Rough figures, taken from calculations and perturbed at random.

Entry for the CdTe/Mg0.3125Hg0.6875Te interface on a (001) CdTe substrate: approximate HSE06 + SOC valence band discontinuity ΔEv (positive if higher in CdTe) = -0.22 eV.
If approximate r²SCAN+rVV10 with HSE06 band edges is used for a Ca3WO6(001)/hexagonal CuAlO2(10-10) stack, the resulting conduction band discontinuity ΔEc (positive if higher in Ca3WO6) is about -0.6 eV.
Evaluating the E_seg relative to the bulk for sample 4 of the junction between Si0.5Ge0.5 and amorphous Ti0.33(Si,Ge)0.67 with Al in place of Ge (atomic layer 2, site 4, first coordination shell: 1 Ti, 3 Ge, 1 Si) with approximate r²SCAN (Ansatz, on VASP's structure) gives -0.95 eV.
The impurity segregation energy (interface minus bulk In0.5Ga0.5As) for Ge incorporated on Ga or In sites at the In0.5Ga0.5As/InP(001) heterojunction interface (1.43×10¹⁴ per cm²), according to approximate r2SCAN meta-GGA, is about 0.1 eV.
If you need the conduction band discontinuity ΔEc (positive if higher in Si0.25Ge0.75) for the Si0.0625Ge0.875Sn0.0625/Ge0.75Si0.25 interface on a (001) Si0.25Ge0.75 substrate, approximate HSE06 + SOC gives about -0.13 eV.
What does approximate r2SCAN meta-GGA give for the migration barrier for 3D percolation of Ge interstitial migration in anatase TiO2 (q=+4)? 0.91 eV.
Result for a nearest-neighbor N_i–Ta_Hf pair in monoclinic HfO2 (remark: Ta_Hf–N_i can rearrange into a lower defect; N_i can rearrange into a lower defect), approximate HSE06 hybrid DFT level, association energy (positive means attraction) for neutral pair from neutral constituents: about 2.6 eV.
Q: What is the approximate r²SCAN+rVV10 with HSE06 band edges ΦBn for P213 PtAl(100) on F-43m AlP(100) (remark: this method failed a lab check: a barrier's change between two metals on one substrate)? A: about 0.65 eV.
The value we adopt for the approximate HSE06 hybrid DFT metastable triple acceptor level (2-/3-) above Ev of a nearest-neighbor Ga_Hf–Al_Hf pair in monoclinic ordered Hf0.5Zr0.5O2 (Pc, #7, an ordered alloy) is about 6.0 eV.
Applied to a nearest-neighbor V_In–S_P pair in ZB InP (remark: S_P–v_In can rearrange into a lower defect; v_In(0) can rearrange into a lower defect; the host may rearrange around v_In(0); v_In can rearrange into a lower defect), approximate HSE06 hybrid DFT gives the association energy (positive means attraction) for neutral pair from neutral constituents as about 1.34 eV.
For a GaS/PbBi2Te4 heterobilayer, the approximate r²SCAN+rVV10 with HSE06 band edges conduction band discontinuity ΔEc (positive if higher in GaS) is 1.4 eV.
Going by approximate HSE06 hybrid DFT, the association energy (positive means attraction) for neutral pair from neutral constituents for a nearest-neighbor Sb_Si–Sb_Si pair in zinc-blende Si0.5Ge0.5 (an ordered alloy) should be about -0.9 eV.
This section concerns Ru migration by the interstitial mechanism in Y3Al5O12 (Ia-3d, garnet, charge +4, unpaired electrons: 2) (remark: In r2SCAN a form with the displaced host atom further from the guest, or the host further rearranged, lies up to 0.2 eV below the lowest compact form), whose migration barrier for 3D percolation in approximate r2SCAN meta-GGA is about 1.91 eV.
Entry for a nearest-neighbor Sr_Hf–Mg_Hf pair in m-HfO2 (remark: Mg_Hf–Sr_Hf(-4) may not be converged): approximate HSE06 hybrid DFT metastable transition level (3-/4-) below Ec = 3.27 eV.
Checked the approximate dielectric-dependent hybrid + SOC conduction band discontinuity ΔEc (positive if higher in La0.5Bi0.5LuO3) for the LaScO3/Bi0.5La0.5LuO3 interface on a (001) LaScO3 substrate (remark: this method failed a lab check: barrier for electrons) and got -1.34 eV.
In approximate PBE0, the association energy (positive means attraction) for V_O• + V_O• → (V_O-V_O)•• associated with a nearest-neighbor V_O–V_O pair in alpha-Al2O3 is -0.05 eV.
If approximate r²SCAN+rVV10 is used for the NiS(11-20)/ZrB12(100) interface, the resulting work of separation per unit area is 3.0 J m-2.
In the case of N on O's site next to Nb on Hf's site in monoclinic HfO2 (P21/c), the transition level (3+/0) above Ev from approximate HSE06 hybrid DFT is 1.4 eV.
